Machine-learning estimates, not calculations

Pmn21 TaIrTe4(001) on P6/mmm Li3N(11-20) by ML-predicted r²SCAN+rVV10 (remark: this method failed a lab check: work of separation) -> separation work 0.98 J/m^2